Estimated by a model fitted to DFT

With ML-HSE06, we obtain for a Ti(Si)-F(Si) pair in 4H-SiC (#186) (remark: shallow levels aren't counted) an acceptor ionization energy (0/-) of 2.05 eV.